Neural-network predictions for materials that may not exist.

ML-r²SCAN run on Ba2RhCu (Amm2) finished: predicted band gap = 0.00 eV
ML-r²SCAN+rVV10 run on glassy Al0.49Zr0.37Nb0.14O1.82 (remark: a learned potential made the glass) finished: density = 4.45 g/cm³
an ML model of a learned potential run on amorphous As39Sb8Si9S35Se9 finished: density = 3.43 g/cm³
ML-r²SCAN+rVV10 run on Re(0001) on Al-ended AlB2(0001) (aluminium diboride structure) (remark: this method failed a lab check) finished: work of separation = 4.17 J/m²
ML-PBEsol + SOC run on Mn3W (P4/mmm, #123) finished: phonon-limited resistivity at 300 K = 42.1 μΩ cm
ML-r²SCAN with hybrid band edges run on amorphous Si0.7Ta0.3O2.15 on Si (remark: a learned potential made the glass; this method failed a lab check) finished: electron barrier = 1.54 eV
ML-r²SCAN+U run on BaCo2O5Ru (P-1, #2) finished: hole mass = 4.0 m_e
ML-r²SCAN+rVV10 with HSE06 band edges run on single-layer MoSi2N4 contacted by TaC(100) (remark: this method failed a lab check) finished: electron barrier = 0.01 eV
ML-DD-RSH-CAM run on strontium pyroantimonate (Imma, #74), antimony antisite on the strontium site (remark: further charges may be stable) finished: transition level above valence band (+1/0) = 4.59 eV
ML-HSE06 run on Bi2O8Si2Sn (C2, #5) finished: predicted band gap = 3.20 eV
ML-r²SCAN+U, with HSE06's ε∞ run on GaNaO17Si9 (P2_12_12_1, #19) finished: static permittivity = 6.33
ML-r²SCAN+rVV10 run on Cl8InLi5 (Cmmm, #65) finished: hole mass = 2.49 m_e
ML-r²SCAN+rVV10 run on a-Zn23Hf13.8Y5O58.2 (remark: a learned potential made the glass) finished: formation energy = -2.71 eV/atom
ML-r²SCAN+rVV10 run on LiTl2PaTe4 (P2/m) finished: shear modulus = 15.5 GPa
ML-r²SCAN run on LaSe/CdTe(110) finished: interface energy = -0.13 J/m²
ML-r²SCAN run on argyrodite-type Ag7AsS6 finished: mean electron mass = 0.243 m_e
ML-HSE06 + SOC run on InP–InxAl1−xAs (x = 0.4375) heterointerface on In0.25Al0.75As(001) (remark: this method failed a lab check) finished: electron barrier from the first layer into the second = 0.36 eV
ML-r²SCAN run on IrMgNbSb (F-43m, #216) finished: shear modulus = 43.8 GPa
ML-HSE06 run on Ge6Mg3Sb8 (P4_332, #212) finished: predicted band gap = 1.26 eV
ML-r²SCAN run on crystalline Ni3Rh electrode on a-HfSiO4 (remark: a learned potential made the glass; this method failed a lab check) finished: effective work function = 4.93 eV
ML-r²SCAN run on LiAg2PS4 (I-42m) finished: predicted band gap = 2.06 eV
ML-r²SCAN+rVV10 with HSE06 band edges run on interface between Pt3Sn(111) and HfO2(110) (polar orthorhombic hafnia structure) finished: electron barrier = 3.27 eV
ML-HSE06 run on Nd3Ti3O8Se2 (P21/m) (remark: 4f levels left out) finished: predicted band gap = 1.75 eV
ML-r²SCAN+rVV10 run on Bi3La5 (P6_3/mcm, #193) finished: bulk modulus = 53 GPa